Estimated by a model fitted to DFT

| formula | theory | remark | work of separation [J m⁻²] |
|---|---|---|---|
| I4/mmm MoSi2(001) covered by Cmcm ScGe(111) | ML-r²SCAN+rVV10 | - | 2.29 |
| Fd-3m SrPd2(100) on Pa-3 FeS2(100) | ML-r²SCAN+rVV10 | this method failed a lab check: work of separation | 1.74 |